Estimated by a model fitted to DFT

{"formula": "CdGeAs2(110) [I-42d] covered by WC(10-11) [P-6m2]", "xc": "ML-estimated r2SCAN+rVV10", "remark": "this method failed a lab check: work of separation", "W_sep [J/m^2]": 2.5}
{"formula": "I4/mcm Zr2Ni(211) on I4/mmm In(001)", "xc": "ML-estimated r2SCAN+rVV10", "W_sep [J/m^2]": 2.9}
{"formula": "P63/mmc Ta2AlC(0001) on R-3 MgPSe3(0001)", "xc": "ML-estimated r2SCAN+rVV10", "remark": "this method failed a lab check: work of separation", "W_sep [J/m^2]": 3.1}
{"formula": "Cu(001) on ZrN(110) (rock salt structure)", "xc": "ML-estimated r2SCAN+rVV10", "remark": "this method has passed no lab check, and failed one on pairs that react", "W_sep [J/m^2]": 2.8}
{"formula": "W(110)/C40-structured VSi2(0001) stack", "xc": "ML-estimated r2SCAN+rVV10", "remark": "this method has passed no lab check, and failed one on pairs that react", "W_sep [J/m^2]": 5.4}
{"formula": "Ag2BaSnSe4(010) [I222] covered by Li2Se(111) [Fm-3m]", "xc": "ML-estimated r2SCAN+rVV10", "W_sep [J/m^2]": 0.3}
{"formula": "ZnTe(100) [F-43m] covered by CuAl2(211) [I4/mcm]", "xc": "ML-estimated r2SCAN+rVV10", "remark": "this method failed a lab check: work of separation", "W_sep [J/m^2]": 0.9}
{"formula": "ZnS(0001)B [P63mc] covered by TiW(111) [Fd-3m] [bcc (111)]", "xc": "ML-estimated r2SCAN+rVV10", "remark": "this method failed a lab check: work of separation", "W_sep [J/m^2]": 2.9}
{"formula": "LaMg(110) [Pm-3m] covered by Nb(110) [Im-3m]", "xc": "ML-estimated r2SCAN+rVV10", "W_sep [J/m^2]": 2.5}
{"formula": "Pmmn TaNi3(100) on R-3c Cr2O3(0001)", "xc": "ML-estimated r2SCAN+rVV10", "remark": "this method failed a lab check: work of separation", "W_sep [J/m^2]": 2.7}
{"formula": "Pb(001) on W5Si3(101) (W5Si3 structure)", "xc": "ML-estimated r2SCAN+rVV10", "remark": "this method has passed no lab check, and failed one on pairs that react", "W_sep [J/m^2]": 1.9}
{"formula": "SiC(110) [F-43m] covered by BaBiO3(010) [C2/m]", "xc": "ML-estimated r2SCAN+rVV10", "W_sep [J/m^2]": 2.7}
{"formula": "HgCdO2(010) [C2/m] covered by CuInTe2(110) [I-42d]", "xc": "ML-estimated r2SCAN+rVV10", "W_sep [J/m^2]": 0.8}
{"formula": "LaTe(100) [Fm-3m] covered by Fe2B(001) [I4/mcm]", "xc": "ML-estimated r2SCAN+rVV10", "W_sep [J/m^2]": 2}
{"formula": "Pm-3m ThRh3(110) on I41/amd CaCrO4(101)", "xc": "ML-estimated r2SCAN+rVV10", "remark": "this method failed a lab check: work of separation", "W_sep [J/m^2]": 2.1}
{"formula": "Fm-3m PtSn2(111) on I41/a SrMoO4(001)", "xc": "ML-estimated r2SCAN+rVV10", "remark": "this method failed a lab check: work of separation", "W_sep [J/m^2]": 0.4}